Estimates, from a fitted model

# ML-estimated work function Φ [electronvolts]; ML-estimated volume per atom [Å³]; ML-estimated formation enthalpy [eV/atom]; ML-estimated bulk modulus [gigapascals]
KCo₂Sb₂ = 1.84, 22.6, -0.24, 40.4
hexagonal Cd₀.₇₉Sn₁.₂₁N₂ [P6₃mc] = 4.71, 14.52, 0.08, 127
BaCuHSe = 3.83, 20.7, -0.99, 46.0
CuTl(PSe₃)₂ = 5.18, 24.9, -0.24, 25.1
H₁₀AuC₅S₂N₉ = 5.31, 11.34, 0.11, 11.7
hexagonal Sr₀.₉₇Cd₀.₀₃O [P6₃mc] = 3.03, 16.94, -3.01, 91
Pt₂Ge = 5.10, 16.12, -0.39, 198
SrCa₃N = 2.83, 32.7, -0.52, 28.2
GdTe₈Rh₂Pb₆ = 4.69, 29.5, -0.51, 46.6
La₀.₁₈Sr₀.₈₂B₆ = 2.73, 10.55, -0.45, 162
Tc₀.₉Re₀.₁ = 4.91, 14.34, -0.06, 303
CaSi₃O₆ = 4.48, 12.11, -3.16, 101
Si₀.₀₉₆Ge₀.₈₈₂Sn₀.₀₁₇₆Tl₀.₀₀₄₄ = 4.76, 22.7, 0.00, 75
Sn₃H₁₂N₂Cl₆O₄ = 5.06, 14.52, -0.91, 16.3
FeZn = 4.26, 12.98, -0.04, 119
NiPRh3 = 4.96, 12.76, -0.47, 225
SnSb₁.₈₃Bi₀.₁₇Te₄ = 5.04, 31.9, -0.22, 32.9
Nd₄Gd₂MgOs = 3.14, 29.3, -0.17, 45.4
cubic CuHg [Pm3̄m] = 4.55, 16.10, 0.00, 94
Ti0.97Sn0.03C0.96 = 4.42, 10.80, -0.94, 232
LuMoN4 = 4.15, 12.43, -0.71, 143
SnAs₂S₆ = 5.13, 23.7, -0.25, 18.9
B₄Co₁.₆₀₈Ni₁.₀₇₂ = 5.20, 7.72, -0.27, 255
CoFeO₃ = 5.62, 9.50, -1.52, 223
GeNb = 4.38, 16.62, -0.48, 171
CsP₂Ru₂ = 1.57, 22.5, -0.70, 52
K₆Rb₄Te₅I₃₀ = 4.88, 42.8, -0.80, 13.0
Hf₀.₁₂Nb₀.₈₈B₂ = 4.46, 9.10, -0.77, 287
Cs₂SeI₆ = 5.05, 42.6, -0.77, 12.3
GaSiAgS₄ = 5.62, 21.4, -0.76, 45.2
V1.9Mo0.1O3 = 4.23, 9.98, -2.53, 195
IrS0.5O1.5 = 5.22, 11.92, -0.82, 210